Compound; System; Functional; Remark; Result
fluorite-type BaF2(111)–CuAu(101) interface; -; ML-r2SCAN+rVV10 with HSE06 band edges; -; n-type SBH 3.85 eV
single-layer MoS2–B0.6Nb0.4O1.9 interface; -; ML-r2SCAN with hybrid band edges; "a learned potential made the glass; this method failed a lab check"; electron tunneling barrier 0.91 eV
BGO (Bi4Ge3O12); Eu substituting for Bi; ML-DD-RSH-CAM; further charges may be stable; charge-state transition level (0/-) referenced to the VBM 3.49 eV
Y0.43Si0.34Ge0.15Al0.08O1.745 glass; -; ML-r2SCAN with HSE06's shift; "a learned potential made the glass; this method failed a lab check"; estimated Tauc-plot optical bandgap 5.75 eV